Estimates for ideal, clean interfaces

ML-predicted r2SCAN+rVV10 gives a film of fcc Co (100) on Co2FeAl (111) a work of separation of 4.53 J/m2.
ML-predicted r2SCAN+rVV10 predicts that a film of ScRh3 (111) on SrAg5 (0001) has a work of separation of 2.77 J/m2.
ML-predicted r2SCAN+rVV10 predicts that Im-3m W(110) on I4/mmm Dy2O2Te(103) (remark: this method failed a lab check: work of separation) has a work of separation of 1.86 J/m2.
ML-predicted r2SCAN+rVV10 predicts that Be (0001) on top of B-terminated aluminium diboride-structured HfB2 (0001) (remark: this method has passed no lab check, and failed one on pairs that react) has a work of separation of 3.88 J/m2.
ML-predicted r2SCAN+rVV10 gives Fm-3m PtSn2(111) on P4/mmm K2PtCl4(100) (remark: this method failed a lab check: work of separation) a work of separation of 0.27 J/m2.
ML-predicted r2SCAN+rVV10 gives a film of HfGe2 (001) on RuAl (111) a work of separation of 4.09 J/m2.
ML-predicted r2SCAN+rVV10 gives a film of YbIn (100) on Ag (100) a work of separation of 2.1 J/m2.
ML-predicted r2SCAN+rVV10 predicts that a film of YPd3 (100) on NiSi (111) has a work of separation of 3.84 J/m2.
ML-predicted r2SCAN+rVV10 gives a film of ZrRu (100) on RuTe2 (100) (remark: this method failed a lab check: work of separation) a work of separation of 2.88 J/m2.
ML-predicted r2SCAN+rVV10 predicts that Cmcm YSi(010) on F-43m GaAs(110) (remark: this method failed a lab check: work of separation) has a work of separation of 1.42 J/m2.
ML-predicted r2SCAN+rVV10 predicts that Zr (0001) on top of fluorite-structured PbF2 (110) (remark: this method failed a lab check: a work of adhesion's change between two substrates) has a work of separation of 2.48 J/m2.
ML-predicted r2SCAN+rVV10 predicts that a film of TiRe (100) on LaBi (100) has a work of separation of 2.32 J/m2.